Estimates for ideal, clean interfaces

Re(0001) on ScB2(10−11) (aluminium diboride structure) by surrogate r2SCAN+rVV10 (remark: this method has passed no lab check, and failed one on pairs that react) -> work of separation 3.9 J m-2